Estimated by a model fitted to DFT

According to ML-predicted r2SCAN+rVV10, TaN(11-20) [P-6m2] on a tetragonal Pd4Se(100) substrate has an ideal work of separation of 4.05 J/m².
According to ML-predicted r2SCAN+rVV10, cubic BeS(111)B on an α-GaGeTe(0001) substrate has an ideal work of separation of 0.23 J/m².
At the ML-predicted r2SCAN+rVV10 level, antifluorite Ir2P(100) on a L10 MnPt(101) substrate shows an ideal work of separation of 4.67 J/m².
According to ML-predicted r2SCAN+rVV10, I-4 Zr3Te(100) on Fm-3m YSe(100) has an ideal work of separation of 1.66 J/m².